Rough figures, taken from calculations and perturbed at random

| formula | symmetry | system | theory | remark | result |
|---|---|---|---|---|---|
| α-Al2O3 | R-3c | La on Al's site next to Y on Al's site | approximate HSE06 | - | 0/-1 thermodynamic level below the CBM 0.41 eV |
| α-quartz SiO2 | P3221 | F_i-F_i complex | approximate HSE06 | the host may rearrange around F_i–F_i(0) | CBM-referenced depth of ε(0/-2) 4.63 eV |